{"compound": "SrHf0.5Ge0.5O3/BiAlO3 on Ba0.5Pb0.5TiO3(001)", "method": "an ML model of a dielectric-dependent hybrid+SOC", "remark": "this method failed a lab check", "electron barrier from SrHf0.5Ge0.5O3 into BiAlO3 [eV]": -3.0}